AlS$_4$Ta (No. 112), Br$_\text{S}$ by ML-r2SCAN+rVV10 with HSE06 band edges (remark: further charges may be stable) -> acceptor ionization energy (−/0) 1.8 eV
sigma-phase Nb$_2$Pt by ML-r2SCAN, quasi-harmonic to first order -> direction-averaged linear expansion coefficient α$_L$(300 K) computed with the r2SCAN functional 7 10⁻⁶/K
TiSb$_2$ on Si (001) by ML-DFT (r2SCAN) -> specific interfacial energy 1.1 J m-2
CuRbTe$_2$ (No. 14), (100) surface plane by ML-r2SCAN+rVV10 -> VBM depth below vacuum 3.0 eV
CaGa$_3$ (No. 221), (111) surface plane by ML-DFT (r2SCAN) -> surface energy per unit area 0.6 J m-2
SiTa$_2$Zr$_3$ (No. 146) by ML-r2SCAN+rVV10 -> shear modulus 51 GPa
Al with Zr in solid solution (800 K) by ML-DFT (r2SCAN) -> intergranular segregation free energy -0.4 eV
Y2Sn3Te6 (C2/m) by ML-r2SCAN+rVV10 -> formation energy from the elements -0.9 eV per atom